Pmn21 Cu3PSe4(010) on R-3m BaNiF6(10-10) | ML-r2SCAN+rVV10 with HSE06 band edges | valence-band edge of Cu3PSe4 above that of BaNiF6: 3.1 eV
Pca21 HfO2(110) grown on P4/nmm SmSF(001) | ML-r2SCAN+rVV10 with HSE06 band edges (remark: 4f levels left out) | valence-band edge of HfO2 above that of SmSF: -1.4 eV